ML estimates:

[ML-r2SCAN] MnS₂ (manganese disulphide) in Pa-3: bulk modulus K = 68 GPa
[ML-r2SCAN] CaSn₃P₃ in Cmcm: bulk modulus K = 52 GPa
[ML-r2SCAN+U] TlTiO(AsO4) in Pna21: bulk modulus K = 72 GPa
[ML-r2SCAN] Ca₁₁V₃Cd₃ClO₂₁ in I-42m: bulk modulus K = 90 GPa
[ML-r2SCAN] MgAl₂SnN₄ in Pc: bulk modulus K = 170 GPa
[ML-r2SCAN+rVV10] Ca₂Ir₉O₂₈ in R-3c: bulk modulus K = 110 GPa
[ML-r2SCAN+U] SnScO₄ in P2/c: bulk modulus K = 172 GPa
[ML-r2SCAN+rVV10] BaZn₃Al₂ in P6/mmm: bulk modulus K = 58 GPa
[ML-r2SCAN] SnRuGe in I4/mmm: bulk modulus K = 124 GPa
[ML-r2SCAN] PdPtAl in P6₃mc: bulk modulus K = 191 GPa
[ML-r2SCAN] HfNb4In5Ge2W3 in R3m: bulk modulus K = 144 GPa
[ML-r2SCAN+U] MnWO4 in P42/nmc: bulk modulus K = 143 GPa
[ML-LDA] CoZn4B in Cmc21: bulk modulus K = 137 GPa
[ML-r2SCAN] Li5RhZn2 in Pbam: bulk modulus K = 39.4 GPa
[ML-r2SCAN] Tb₉Mg₄Zn₃ in P4/mmm: bulk modulus K = 48.0 GPa
[ML-r2SCAN] AuGaZrO₄ in P-1: bulk modulus K = 123 GPa